Rough figures, taken from calculations and perturbed at random

{"compound": "4H-carborundum", "system": "Be–O complex (Be_Si–Oᵢ)", "method": "approximate HSE06 hybrid DFT", "remark": "Be_Si–O_i can rearrange into a lower defect", "complex binding energy for Be_Si⁻¹ + Oᵢ⁺¹ ⇌ (Be_Si-Oᵢ)⁰ (energy released on pairing) [eV]": 2.85}
{"compound": "HfO2", "space_group": "Pca21", "system": "F on O's site next to N on O's site", "method": "approximate HSE06 hybrid DFT", "complex binding energy for neutral pair from neutral constituents (energy released on pairing) [eV]": 3.6}
{"compound": "HfSiO4", "space_group": "I41/amd", "system": "S migration by the vacancy mechanism, zircon-type, on O's site, paired with a vacancy of O, charge 0", "method": "approximate r2SCAN meta-GGA", "remark": "At the highest saddle the closed shell isn't the lowest electronic state", "energy barrier for three-dimensional migration [eV]": 4.44}
{"compound": "wurtzite GaN", "space_group": "P63mc", "system": "Zn on Ga's site next to interstitial F", "method": "approximate HSE06 hybrid DFT", "remark": "Zn_Ga–F_i can rearrange into a lower defect", "trap level Et − Ev (-1/0) [eV]": 1.63}
{"compound": "BN", "space_group": "P63/mmc", "system": "H migration by the interstitial mechanism, hexagonal, charge +1", "method": "approximate r2SCAN meta-GGA", "migration barrier in the (0 0 1) plane [eV]": 0.19}
{"compound": "wurtzite aluminium nitride", "system": "Ga–Ti complex (Ga_Al–Ti_Al)", "method": "approximate HSE06 hybrid DFT", "complex binding energy for Ga_Al⁰ + Ti_Al⁰ ⇌ (Ga_Al-Ti_Al)⁰ (energy released on pairing) [eV]": -0.29}
{"compound": "alpha-aluminium oxide", "space_group": "R3̄c", "system": "Hf–vacancy complex (Hf_Al–Va_O)", "method": "approximate HSE06 hybrid DFT", "complex binding energy for Fermi energy at the valence band edge (energy released on pairing) [eV]": -1.13}
{"compound": "α-quartz SiO2", "space_group": "P3221", "system": "C on O's site next to interstitial F", "method": "approximate HSE06 hybrid DFT", "remark": "C_O–F_i can rearrange into a lower defect; F_i can rearrange into a lower defect", "complex binding energy for C_O⁰ + Fᵢ⁻¹ ⇌ (C_O-Fᵢ)⁻¹ (energy released on pairing) [eV]": 1.19}
{"compound": "zinc-blende gallium(III) phosphide", "system": "Si–vacancy complex (Si_Ga–Va_P)", "method": "approximate HSE06 hybrid DFT", "remark": "Si_Ga–v_P can rearrange into a lower defect", "trap level Et − Ev (0/+2) [eV]": 1.09}
{"compound": "beta-gallia", "space_group": "C2/m", "system": "S–Zr complex (S_O–Zr_Ga)", "method": "approximate HSE06 hybrid DFT", "remark": "S_O–Zr_Ga(+5) may not be converged; the host may rearrange around S_O–Zr_Ga(+5)", "trap level Et − Ev (+3/+5) [eV]": 1.07}
{"compound": "diamond (carbon)", "system": "P–S complex (P_C–S_C)", "method": "approximate HSE06 hybrid DFT", "complex binding energy for P_C⁰ + S_C⁻¹ ⇌ (P_C-S_C)⁻¹ (energy released on pairing) [eV]": 1.68}
{"compound": "diamond cubic elemental silicon", "space_group": "Fd3̄m", "system": "Pt–H complex (Pt_Si–Hᵢ)", "method": "approximate HSE06 hybrid DFT", "complex binding energy for neutral pair from neutral constituents (energy released on pairing) [eV]": 1.27}
{"compound": "zinc-blende indium(III) phosphide", "space_group": "F4̄3m", "system": "Va_P-mediated S_P diffusion, neutral", "method": "approximate r2SCAN meta-GGA", "energy barrier for three-dimensional migration [eV]": 2.29}
{"compound": "ordered Hf₀.₅Zr₀.₅O₂", "space_group": "Pc", "system": "Ga–Si complex (Ga_Hf–Si_Hf), chemically ordered alloy", "method": "approximate HSE06 hybrid DFT", "remark": "some electrons of Ga_Hf–Si_Hf(-3) may be the host's own; some electrons of Si_Hf(-2) may be the host's own", "complex binding energy for Ga_Hf⁻¹ + Si_Hf⁻² ⇌ (Ga_Hf-Si_Hf)⁻³ (energy released on pairing) [eV]": 0.11}
{"compound": "zinc-blende gallium(III) arsenide", "system": "Cu–Zn complex (Cu_Ga–Zn_Ga)", "method": "approximate HSE06 hybrid DFT", "complex binding energy for Cu_Ga⁻² + Zn_Ga⁻¹ ⇌ (Cu_Ga-Zn_Ga)⁻³ (energy released on pairing) [eV]": -0.49}